Estimates, from a fitted model

# ML-estimated volume per atom V₀ [Å³]; ML-estimated bulk modulus [GPa]
BiO0.9H0.1FePt = 16.59 120
Sc3B2N4 = 10.30 180
SbI4CoF3 = 29.0 15
DyHoBr6 = 34.7 19
K2MnSb2S6 = 26.7 22
Ca2Nb0.8As0.2SmO6 = 13.36 140
P9H6SO3 = 16.06 14
ordered Ca0.5Sr0.5Ga2O4 = 13.64 90